| Formula | Theory | Interface energy [J/m²] |
|---|---|---|
| InBi on InP(001) | ML-r²SCAN | 0.47 |
| interface between HfSn and Ge(111) | ML-r²SCAN | 0.23 |